ML estimates for real and hypothetical materials:

ML-r2SCAN + SOC predicts that Mn2PBr5 (I4mm) has a linear spin-splitting coefficient of the conduction band of 0.0766 eV Å.
ML-r2SCAN + SOC gives Al2Pu2Ce2O11 (P2_1/c) a linear spin-splitting coefficient of the conduction band of 0.0000 eV Å.
ML-r2SCAN + SOC predicts that C8H8BrNO6 (P-1) has a linear spin-splitting coefficient of the conduction band of 0.0000 eV Å.
ML-r2SCAN + SOC gives BaCaS2 (P63/mmc) a linear spin-splitting coefficient of the conduction band of 0.0000 eV Å.
ML-r2SCAN + SOC gives Te2H9Pb3SBr9 (Imma) a linear spin-splitting coefficient of the conduction band of 0.0000 eV Å.
ML-r2SCAN + SOC gives P24H30N8O6S2 (P-1) a linear spin-splitting coefficient of the conduction band of 0.0000 eV Å.
ML-r2SCAN + SOC gives Se32H22As2N4O2 (P-1) a linear spin-splitting coefficient of the conduction band of 0.0000 eV Å.
ML-r2SCAN + SOC predicts that CaKBrF2 (Cmcm) has a linear spin-splitting coefficient of the conduction band of 0.0000 eV Å.
ML-r2SCAN + SOC gives C32H22Sb2P4O2 (P-1) a linear spin-splitting coefficient of the conduction band of 0.0000 eV Å.
ML-r2SCAN + SOC gives Cr3Al3YSi6N16 (I4mm) a linear spin-splitting coefficient of the conduction band of 0.0725 eV Å.
ML-r2SCAN + SOC gives CaTiF6 (calcium hexafluorotitanate) (R-3) a linear spin-splitting coefficient of the conduction band of 0.0000 eV Å.
ML-r2SCAN + SOC gives Np3CuK2O12 (R-3m) a linear spin-splitting coefficient of the conduction band of 0.0000 eV Å.
ML-r2SCAN + SOC predicts that GaFe2BH5NO9 (C222) has a linear spin-splitting coefficient of the conduction band of 0.0429 eV Å.
ML-r2SCAN + SOC predicts that In2Cd4O7 (P6_3/mmc) has a linear spin-splitting coefficient of the conduction band of 0.0000 eV Å.
ML-r2SCAN + SOC gives TlScSi4O13 (P2_12_12_1) a linear spin-splitting coefficient of the conduction band of 0.0652 eV Å.
ML-r2SCAN + SOC gives Rb2HgBaCl6 (I4/mmm) a linear spin-splitting coefficient of the conduction band of 0.0000 eV Å.
ML-r2SCAN + SOC predicts that ZrBa7N6 (Pbcn) has a linear spin-splitting coefficient of the conduction band of 0.0000 eV Å.
ML-r2SCAN + SOC predicts that PrSnTaO6 (P-31c) has a linear spin-splitting coefficient of the conduction band of 0.0000 eV Å.
ML-r2SCAN + SOC gives NiGeO3 (I4_1/a) a linear spin-splitting coefficient of the conduction band of 0.0000 eV Å.
ML-r2SCAN + SOC predicts that ZrCs4O4 (P-1) has a linear spin-splitting coefficient of the conduction band of 0.0000 eV Å.
ML-r2SCAN + SOC gives As2SSe2 (C2/m) a linear spin-splitting coefficient of the conduction band of 0.0000 eV Å.
ML-r2SCAN + SOC gives K2GeI4 (Cmmm) a linear spin-splitting coefficient of the conduction band of 0.0000 eV Å.
ML-r2SCAN + SOC gives VBeKO4 (Pbcm) a linear spin-splitting coefficient of the conduction band of 0.0000 eV Å.
ML-r2SCAN + SOC predicts that Ac4TaNb3P8O4 (Cm) has a linear spin-splitting coefficient of the conduction band of 0.1274 eV Å.